# Values estimated by a neural network for known or invented materials (not calculations)

formula  space group  case  theory  remark  transition level above valence band (+1/0) [eV]
BaLaNbO5  P-1  O self-interstitial (O_i)  ML-HSE06  further charges may be stable  1.01